# Properties predicted by machine learning for real and hypothetical materials (not simulated directly)

We ran ML-r2SCAN with HSE06 band edges on a N substitutional on O in Ga4SiO8 (P2_1) (in the growth limit that most favours this defect) (remark: further charges may be stable) and found that its formation energy in the -1 charge state with the Fermi level at the valence band maximum is 4.63 eV.